ML estimates:

With ML-DFT-r2SCAN, we obtain for a-Sc<sub>0.61</sub>Ti<sub>0.39</sub>O<sub>1.23</sub>N<sub>0.31</sub> (remark: a learned potential made the glass) an estimated band gap including tail states of 2.6 eV.

Calculations on amorphous Ge30Sb9Te61 with ML-r²SCAN+D3 (remark: a learned potential made the glass) yield an estimated electronic band gap ignoring tail states of 0.9 eV.

With ML-DFT-HSE06, we obtain for a-Si<sub>0.78</sub>Sc<sub>0.16</sub>Ti<sub>0.06</sub>O<sub>1.04</sub>N<sub>0.59</sub> (remark: a learned potential made the glass) an estimated band gap including tail states of 3.5 eV.

Calculations on a-Si<sub>0.72</sub>Y<sub>0.21</sub>W<sub>0.07</sub>O<sub>1.2</sub>N<sub>0.51</sub> with ML-DFT-r2SCAN (remark: a learned potential made the glass) yield an estimated band gap including tail states of 3.1 eV.

Calculations on a-Ge<sub>5</sub>Si<sub>17</sub>As<sub>20</sub>S<sub>58</sub> (at.%) with ML-DFT-HSE06 (remark: a learned potential made the glass) yield an estimated electronic band gap ignoring tail states of 3.0 eV.

Calculations on a-(SiO<sub>2</sub>)<sub>0.895</sub>(Ta<sub>2</sub>O<sub>5</sub>)<sub>0.088</sub>(Al<sub>2</sub>O<sub>3</sub>)<sub>0.017</sub> with ML-DFT-r2SCAN (remark: a learned potential made the glass) yield an estimated band gap including tail states of 4.2 eV.

Calculations on a-Ta<sub>0.56</sub>Si<sub>0.23</sub>Y<sub>0.21</sub>O<sub>1.09</sub>N<sub>0.73</sub> with ML-DFT-HSE06 (remark: a learned potential made the glass) yield an estimated band gap including tail states of 3.4 eV.

With ML-DFT-HSE06, we obtain for a-(SiO<sub>2</sub>)<sub>0.907</sub>(Al<sub>2</sub>O<sub>3</sub>)<sub>0.077</sub>(Ta<sub>2</sub>O<sub>5</sub>)<sub>0.016</sub> (remark: a learned potential made the glass) an estimated band gap including tail states of 5.8 eV.